Q: What does ML-r²SCAN+rVV10 give for a Na(100)/Sn₂CN₄(100) (Aea2) junction (remark: this method failed a lab check)?
A: The work of separation (WoS) is 1.34 J/m^2.

Task: estimate the ML-HSE result for tetragonal Rb₃Hg₂SbHCl₃ [I4₁md].
Answer: predicted band-gap energy 1.54 eV

Task: estimate the ML-r²SCAN result for trigonal Ga₂B₃N₅ [P3̄m1].
Answer: formation energy from the elements -0.80 eV atom⁻¹

Task: estimate the ML model of the study of a defect (r²SCAN, against HSE06's band edges, with one trapped carrier's self-interaction removed) result for Al on Si's site in Mg16Ti7SiO32 [C2] (remark: further charges may be stable).
Answer: defect formation energy E_f (E_F at midgap, most favorable chemical potentials) 0.09 eV

Q: What does ML-r²SCAN with hybrid band edges give for amorphous Hf0.8Zr0.2O1.22N0.52 on GaN (remark: a learned potential made the glass; this method failed a lab check)?
A: The conduction-edge offset (Hf₀.₈Zr₀.₂O₁.₂₂N₀.₅₂ relative to GaN) is 0.97 eV.

Task: estimate the ML-r²SCAN result for Ta3Zn2CdS6 [Pmmm].
Answer: rigidity modulus 44.7 GPa

Q: What does ML-HSE give for the tetragonal SbH₅B₉I₅Cs (101) surface [P4/nmm] (from the bulk band edges)?
A: The ionization potential is 6.05 eV.

Task: estimate the ML-HSE result for the monoclinic KMo₂O₂Cl₇ (203̄) surface [C2/c] (from the bulk band edges).
Answer: ionization potential 7.76 eV

Q: What does an ML model of a learned potential give for glassy GaMgON (32 at.% Ga, 12.4 at.% Mg, 46.2 at.% O and 9.5 at.% N)?
A: The mass per unit volume is 3.97 g/cm³.

Q: What does ML-r²SCAN give for the hexagonal TaCoGe (112̄4) surface [P6₃/mmc]?
A: The γ_surf is 2.00 J/m^2.

Task: estimate the ML-r²SCAN result for a film of AgPt on a-HfO₂, interfacial oxygen 7 nm⁻² (remark: a learned potential made the glass).
Answer: ideal work of separation with unrelaxed surfaces 2.60 J/m^2

Q: What does ML-HSE06+SOC give for the Ga₀.₆₈₇₅Al₀.₃₁₂₅P/GaP₀.₁₂₅As₀.₈₇₅ heterojunction on a (001) AlP substrate (remark: this method failed a lab check)?
A: The barrier height for electrons going from Al₀.₃₁₂₅Ga₀.₆₈₇₅P to GaAs₀.₈₇₅P₀.₁₂₅ is 0.17 eV.

Task: estimate the ML-r²SCAN+rVV10 with HSE06 band edges result for Al(Zr) in monoclinic Zr₂TeS₆ [C2/m] (in the growth regime where the defect forms most readily) (remark: further charges may be stable).
Answer: ΔH_f (E_F = E_VBM + E_g/2) 0.47 eV

Task: estimate the ML-r²SCAN result for tetragonal CuAlGeS₄ [I4̄].
Answer: formation energy from the elements -0.72 eV atom⁻¹

Task: estimate the ML-r²SCAN with HSE06 band edges result for Hf5Sn3 on ZnO(000-1) (remark: this method failed a lab check).
Answer: Schottky barrier height for electrons 0.11 eV

Q: What does ML-r²SCAN give for a NiSi₂/ZnO(0001̄) Schottky contact?
A: The interfacial energy is -1.37 J/m^2.

Task: estimate the ML-r²SCAN with hybrid band edges result for an a-Hf₀.₉Nb₀.₁O₂.₀₅/single-layer MoS₂ gate stack (remark: a learned potential made the glass; this method failed a lab check).
Answer: conduction-edge offset (Hf₀.₉Nb₀.₁O₂.₀₅ relative to MoS₂) 1.87 eV

Q: What does ML-r²SCAN with HSE06 band edges give for Al(N) in orthorhombic MnTiN₂ [Pna2₁] (in the growth regime where the defect forms most readily) (remark: further charges may be stable)?
A: The ΔH_f (E_F = E_VBM + E_g/2) is 5.25 eV.

Task: estimate the ML-r²SCAN+rVV10 with HSE06 band edges result for single-layer α-In₂Se₃ (tetrahedral In down) on a Ru(112̄0) electrode (remark: this method failed a lab check).
Answer: Schottky barrier height for electrons 0.27 eV

Task: estimate the ML-r²SCAN+rVV10 with HSE06 band edges result for the TiAl₃(001)/CuNbO₃(021) interface (remark: this method failed a lab check).
Answer: Schottky barrier height for electrons 0.41 eV

Q: What does ML-HSE give for monoclinic Cu₂V₂O₇ (copper pyrovanadate) [C2/m]?
A: The predicted band-gap energy is 3.31 eV.

Task: estimate the ML-r²SCAN with HSE06 band edges result for F(S) in orthorhombic AgCu₂PS₄ [Pmn2₁] (in the growth regime where the defect forms most readily) (remark: further charges may be stable).
Answer: ΔH_f (E_F = E_VBM + E_g/2) 1.47 eV

Q: What does ML-r²SCAN+U give for orthorhombic Ag₄MnO₄ [Cmcm]?
A: The CBM effective mass is 1.68 mₑ.

Q: What does ML-r²SCAN+rVV10 give for glassy silicon calcium tantalum oxide (Si₀.₄₃Ca₀.₃₁Ta₀.₂₆O₁.₈₂) (remark: a learned potential made the glass)?
A: The formation energy per atom is -3.12 eV atom⁻¹.